Fe₂MnO₅ (C2/c), (011) face, from the bulk band edges | ML-r2SCAN+U | ionization energy: 6.9 eV
Cl₃Fe (R3̄), (011̄2) face, from the bulk band edges | ML-HSE06 | ionization energy: 8.8 eV
BaO₆PdW (P312), (0001) face, from the bulk band edges | ML-HSE06 | ionization energy: 4.7 eV
BBiMgS₄ (P2₁), (101̄) face, from the bulk band edges | ML-HSE06 | ionization energy: 6.6 eV
Ba₂CaO₃ (Immm), (103) face, from the bulk band edges | ML-r²SCAN | ionization energy: 3.2 eV
AlGd₂N₃ (Cmc2₁), (310) face, from the bulk band edges | ML-r²SCAN | ionization energy: 3.6 eV
Mg₂Sb₂Sr (I4/mmm), (103) face, from the bulk band edges | ML-r2SCAN+rVV10 | ionization energy: 3.9 eV
AsF₆Fe (P1̄), (010) face, from the bulk band edges | ML-r2SCAN+U | ionization energy: 7.3 eV
La₂Te₃ (Immm), (001) face, from the bulk band edges | ML-r2SCAN+rVV10 | ionization energy: 5.5 eV
Ba₂GeO₃ (P3̄), (21̄1̄1) face, from the bulk band edges | ML-r²SCAN | ionization energy: 3.4 eV
Cd₅F₅Sb₃Te (P1̄), (201) face, from the bulk band edges | ML-HSE06 | ionization energy: 4.9 eV
Cu₁₆O₂₄PdSr₇ (Pmm2), (111) face, from the bulk band edges | ML-HSE06 | ionization energy: 5.3 eV
Ba₃P₄ (Fdd2), (110) face, from the bulk band edges | ML-HSE06 | ionization energy: 3.3 eV
BiCuS₃Sr (Cmcm), (111) face, from the bulk band edges | ML-HSE06 | ionization energy: 5.2 eV
Cs₃H₇Pd (P4/mbm), (110) face, from the bulk band edges | ML-HSE06 | ionization energy: 4.2 eV
NaO₅PaTi (C2/c), (111̄) face, from the bulk band edges | ML-r²SCAN | ionization energy: 6.7 eV
CaZn7O8 (P3m1), (0001) surface, from the bulk band edges | ML-HSE06 | ionization energy: 5.8 eV
F₃Rh (R3̄c), (011̄2) face, from the bulk band edges | ML-r²SCAN | ionization energy: 8.0 eV
Co₂NaO₄ (Pmmn), (011) face, from the bulk band edges | ML-HSE06 | ionization energy: 6.3 eV
Bi₂CaRa₂ (P3̄m1), (101̄1) face, from the bulk band edges | ML-r2SCAN+rVV10 | ionization energy: 2.8 eV
HfNRbS (Pnma), (001) face, from the bulk band edges | ML-r2SCAN+rVV10 | ionization energy: 3.5 eV
GdRbS₂ (R3̄m), (101̄4) face, from the bulk band edges | ML-HSE06 | ionization energy: 5.2 eV
Cs₆F₁₆Ni₅ (Cmce), (100) face, from the bulk band edges | ML-HSE06 | ionization energy: 6.5 eV
CuHfNiO₄ (P1̄), (101̄) face, from the bulk band edges | ML-r2SCAN+U | ionization energy: 5.6 eV